Estimated by a model fitted to DFT

formula  functional  remark  work of separation [J/m²]
film of TiSb2(110) on Zr2Si(001)  estimated r2SCAN+rVV10  -  2.54
film of VN(100) on ZrH2(101)  estimated r2SCAN+rVV10  -  2.13
film of NbPd3(101) on TaSb2(001)  estimated r2SCAN+rVV10  -  3.99
film of Nb3B2(100) on NaI(110)  estimated r2SCAN+rVV10  this method failed a lab check: work of separation  1.08
film of Fe4N(100) on LaS(100)  estimated r2SCAN+rVV10  -  1.93
film of Sr2Nb5O9(001) on Co2MnSi(110)  estimated r2SCAN+rVV10  -  1.73
film of Ta2N(11-2-1) on YPt2(111)  estimated r2SCAN+rVV10  -  3.94
film of YbIn(110) on Y2MoO6(110)  estimated r2SCAN+rVV10  this method failed a lab check: work of separation  1.61
film of HfO2(010) [Pbca] on InTaO4(010)  estimated r2SCAN+rVV10  -  2.86
film of Ba5Sb4(100) on MgO(100)  estimated r2SCAN+rVV10  -  0.43
Cmcm ZrSi2(010) on Pnma Ni2Si(001)  estimated r2SCAN+rVV10  -  4.2
film of Ta(100) on CsPbF3(100)  estimated r2SCAN+rVV10  this method failed a lab check: work of separation  1.81
Pnma YScO3(110) on R-3 La4Ti3O12(01-12)  estimated r2SCAN+rVV10  -  2.3
film of LaCrO3(100) on hexagonal MoS2(0001)  estimated r2SCAN+rVV10  -  0.5
film of Ti6O(0001) on MgS(100)  estimated r2SCAN+rVV10  this method failed a lab check: work of separation  1.89
film of Er(10-11) on Co2AlSi2(01-11)  estimated r2SCAN+rVV10  -  3.4